Estimates, from a fitted model

Each compound, then its ML-estimated enthalpy of formation [eV atom⁻¹]
ClFO is -0.32
Rb2MoBr6 is -1.35
MnF4 [P21/c] is -2.33
CeGa is -0.65
BO₂ is -1.97
Ag₄Y is -0.21
FeLaPd₃Zn₁₁ is -0.36
Tl2Br5 is -0.61
P0.95As0.05S0.9 is -0.21
CRh₃ is -0.01
GeLi8Te6 is -0.92
OPt₂ is -0.12
Cs₃S₃Sc is -1.72
CeF₂O₆P₂ is -3.02
Se₀.₁₈Te₀.₈₂ is -0.04
AgLi₂Te₂ is -0.70
K₂Mn₂ is 0.15
Bi₄S₅ is -0.31
AsMg is -0.59
monoclinic PS₂ [C2/m, #12] is -0.31
Cl₆Cs₃Tl is -1.75
PrAs2 is -1.13
BaScSe₃ is -1.95
Ba6La3Ga4N11 is -0.94
MnYb is -0.08
C₄Fe₆Mo is -0.02
AsBaO₆P is -2.48
Si₃Y₄ is -0.85
ScBr3 is -1.99
CuPb is 0.04
Br₃F₈Sb is -1.42
Gd2Cu2O5 is -2.46